Predictions of a model fitted to DFT for real and hypothetical materials (not first-principles results).

crystal & symmetry & case & method & formation energy of a close antisite pair [eV] \\
\hline
hexagonal CGe$_{3}$Mo$_{5}$ & P6$_{3}$/mcm & (Ge_Mo + Mo_Ge) defect complex, charge: 0 & ML-r2SCAN & 3.12 \\
monoclinic BaGe$_{2}$Rh$_{2}$ & P2$_{1}$/c & (Ge_Rh + Rh_Ge) defect complex, charge: 0 & ML-r2SCAN & 2.76 \\
monoclinic Pb$_{2}$Rb$_{2}$S$_{4}$Sr & C2/m & (Pb_Rb + Rb_Pb) defect complex, charge: 0 & ML-r2SCAN+rVV10 & 0.88 \\
cubic N$_{12}$OP$_{6}$Zn$_{4}$ & I$\bar{4}$3m & (N_O + O_N) defect complex, charge: 0 & ML-r2SCAN & 0.91 \\
hexagonal YAl$_{3}$ (yttrium trialuminide) & P6$_{3}$/mmc & (Al_Y + Y_Al) defect complex, charge: 0 & ML-r2SCAN & 3.41 \\
orthorhombic BMoNi & Pnma & (Ni_Mo + Mo_Ni) defect complex, charge: 0 & ML-r2SCAN & 2.54 \\
hexagonal InBO$_{3}$ (indium orthoborate) & P$\bar{6}$2c & (In_B + B_In) defect complex, charge: 0 & ML-r2SCAN & 4.13 \\
orthorhombic C$_{2}$GaHf$_{4}$ & Cmcm & (Ga_Hf + Hf_Ga) defect complex, charge: 0 & ML-r2SCAN & 4.91 \\